Estimated by a model fitted to DFT

Formula; Symmetry; System; Method; Remark; Result
4H-SiC; -; Sc on C's site next to interstitial F; estimated HSE06; -; binding energy (positive if they attract) (Sc_C(+1) + F_i(+1) → Sc_C–F_i(+2)) 1.97 eV
alpha-quartz SiO2; -; nearest-neighbor pair of interstitial F and Be on the Si site; ML-estimated HSE06; shallow levels aren't counted; -1/-2 charge-state transition energy above the VBM 4.38 eV
diamond; -; As on C's site next to Te on C's site; ML-predicted HSE06; -; pair binding energy (As_C(+1) + Te_C(+2) → As_C–Te_C(+3)) -3.84 eV
baddeleyite-type HfO2; -; Ba on Hf's site next to Re on Hf's site; ML-predicted HSE06; -; equilibrium binding energy at mid-gap 1 eV
h-BN; -; nearest-neighbor pair of a Hf atom occupying a B site and C on the B site; ML-HSE06; -; energy gain upon C_B(0) + Hf_B(+1) → C_B–Hf_B(+1) 0.74 eV
rock-salt MgO; -; nearest-neighbour configuration of Zn on the Mg sublattice and a vacant O site; surrogate HSE06; -; binding energy (positive if they attract) (Zn_Mg(-1) + v_O(0) → Zn_Mg–v_O(-1)) 0.88 eV
wurtzite GaN; -; Nb occupying one Ga site with substitutional S on the N site as its nearest neighbour; ML-predicted HSE06; shallow levels aren't counted; energy of the +3/+2 transition above the valence band top 1.35 eV
β-Ga2O3; -; Li atom occupying a Ga site next to Ni on the Ga site; ML-estimated HSE06; shallow levels aren't counted; 0/-1 transition level relative to the CBM (downward) 2.69 eV
diamond cubic Si; Fd-3m; complex of a Pt_Si substitution and a Co interstitial; ML-predicted HSE06; -; binding energy (positive if they attract) (Fermi level at mid-gap) 0.72 eV
bixbyite In2O3; -; V_O defect and S at a site normally held by O on neighbouring sites; ML-HSE06; shallow levels aren't counted; CBM-referenced depth of ε(+4/+2) 1.65 eV
zinc-blende GaP; -; In occupying one Ga site paired with Re substituting for Ga at nearest-neighbour distance; estimated HSE06; -; binding energy (positive if they attract) (between neutral defects) 0.11 eV
2H-AlN; -; Br_N-N_i complex; ML-estimated HSE06; -; binding energy (positive if they attract) (between neutral defects) 2.81 eV
Y2O3; Ia-3; B_Y + V_Y complex in charge state -3, bixbyite; ML-predicted r2SCAN; -; activation energy for migration 2.23 eV
θ-Al2O3; -; Cl_O substitution paired with Ge substituting for Al; estimated HSE06; -; binding energy of the neutral pair 2.95 eV
tetragonal ZrO2; -; interstitially diffusing Ru carrying total charge +4; estimated r2SCAN; -; activation energy for migration 2.77 eV
ZnTe; F-43m; Zr migration by the interstitial mechanism, zinc-blende, charge +2; ML-HSE06; -; migration barrier 1.52 eV
rutile (TiO2); -; H interstitial immediately neighbouring Hf at a site normally held by Ti; ML-estimated HSE06; shallow levels aren't counted; ε(+1/0) − E_V 3.17 eV
AlAs; F-43m; Ni on interstitial sites [+1], zinc-blende; ML-predicted r2SCAN; -; activation energy for migration 0.38 eV
fluorite-type CoSi2; -; substitutional C on the Si sublattice diffusing with a Si vacancy; ML-estimated r2SCAN; -; migration barrier 2.04 eV
alpha-quartz GeO2; P3121; first-neighbour pair formed by Sb on the Ge sublattice and Nb at a site normally held by Ge; surrogate HSE06; shallow levels aren't counted; +2/+1 charge-state transition energy above the VBM 3.74 eV
ZB InP; -; P on the In site next to a Ni atom at an interstitial site; estimated HSE06; shallow levels aren't counted; (+2/+1) level measured from the valence band maximum 0.8 eV
tetragonal SrTiO3; -; complex of copper at a strontium site and substitutional magnesium on the titanium sublattice; ML-predicted HSE06; -; binding energy (positive if they attract) (Fermi level at mid-gap) 0 eV
zinc-blende ZnS; F-43m; As on S's site next to Y on Zn's site; estimated HSE06; shallow levels aren't counted; +2/+1 level, VBM-referenced 0.06 eV
SiGe, ordered as zinc blende (the real alloy is random); -; first-neighbour pair formed by one Cr atom in an interstitial position and one Fe atom in an interstitial position; ML-estimated HSE06; -; binding energy (positive if they attract) (Fermi level at mid-gap) 0.49 eV
SnO2; -; Mo(i) in the +4 charge state, rutile; ML-estimated r2SCAN; -; migration enthalpy 1.44 eV
wurtzite BeO; P63mc; substitutional In on the Be site immediately neighbouring Se occupying one O site; surrogate HSE06; shallow levels aren't counted; transition level above valence band (+3/+2) 0.4 eV
CdTe; F-43m; migration of interstitial B, zinc-blende, charge 0; ML-estimated r2SCAN; -; kinetic barrier to long-range diffusion 0.76 eV
Ge; Fd-3m; migration of interstitial Ta, diamond-cubic, charge 0; ML-r2SCAN; -; migration enthalpy 1.78 eV
HfZrO4; Pc; Na on Zr's site next to a vacancy of O, an ordered alloy; ML-estimated HSE06; -; binding energy (attraction positive) for Na_Zr(-1) + v_O(+2) → Na_Zr–v_O(+1) 1.43 eV
zinc-blende ZnSe; -; W atom at an interstitial site with charge +1; surrogate HSE06; -; diffusion barrier 1.05 eV
fcc Pt; -; vacancy-mediated Cd_Pt (V_Pt partner); estimated r2SCAN; -; rate-limiting migration barrier 1.52 eV
orthorhombic Si2N2O; -; magnesium substituting for silicon paired with a missing oxygen atom; ML-HSE06; -; neutral-state association energy 4.01 eV